Machine-learning estimates, not calculations

Calculations on Fm-3m Co2MnGa(110) on P63/mmc CaIn2P2(10-10) with ML-r²SCAN+rVV10 (remark: this method failed a lab check: work of separation) yield a work of separation of 1.65 J/m². With ML-r²SCAN+rVV10, we obtain for a Ni3S2(10-11) (R32)/TiN(100) (Fm-3m) stack a work of separation of 1.26 J/m². Calculations on P63/mmc Tm(10-10) on P63/mmc Ti(0001) with ML-r²SCAN+rVV10 yield a work of separation of 3.01 J/m². Calculations on an Ag(100) (Fm-3m)/SrSn2As2(0001) (R-3m) stack with ML-r²SCAN+rVV10 yield a work of separation of 1.05 J/m². With ML-r²SCAN+rVV10, we obtain for an YH2(111) (Fm-3m)/YbIn(111) (Pm-3m) stack a work of separation of 1.56 J/m². With ML-r²SCAN+rVV10, we obtain for a PtO2(010) (Pnnm)/Sr2PdO3(001) (Immm) stack a work of separation of 1.27 J/m². Calculations on a Ni3N(11-21) (P6322)/GeTe(110) (Fm-3m) stack with ML-r²SCAN+rVV10 (remark: this method failed a lab check: work of separation) yield a work of separation of 1.84 J/m². With ML-r²SCAN+rVV10, we obtain for a Hf3Ge(100) (P42/n)/AlTi4N3(0001) (P63/mmc) stack a work of separation of 3.75 J/m². Calculations on Cr(110) on ZnF2(110) (rutile structure) with ML-r²SCAN+rVV10 (remark: this method failed a lab check: a work of adhesion's change between two substrates) yield a work of separation of 1.17 J/m². Calculations on a Tm(0001) (P63/mmc)/YB12(111) (Fm-3m) stack with ML-r²SCAN+rVV10 yield a work of separation of 4.84 J/m². With ML-r²SCAN+rVV10, we obtain for a Fe3C(110) (Pnma)/CuAu(001) (P4/mmm) stack a work of separation of 3.37 J/m². With ML-r²SCAN+rVV10, we obtain for a Ga2AsP(112) (P-4m2) [zincblende (110)]/PrScO3(100) (Pnma) stack a work of separation of 1.44 J/m². Calculations on a RhTe(10-11) (P63/mmc)/MoP2(111) (Cmc21) stack with ML-r²SCAN+rVV10 yield a work of separation of 2.18 J/m². Calculations on a ScNi2(100) (Fd-3m)/InBi(001) (P4/nmm) stack with ML-r²SCAN+rVV10 yield a work of separation of 2.31 J/m². Calculations on a HgIn(10-14) (R-3m)/AlSb(110) (F-43m) stack with ML-r²SCAN+rVV10 (remark: this method failed a lab check: work of separation) yield a work of separation of 0.95 J/m². Calculations on a TbAs(100) (Fm-3m)/PdSi(011) (Pnma) stack with ML-r²SCAN+rVV10 yield a work of separation of 1.43 J/m².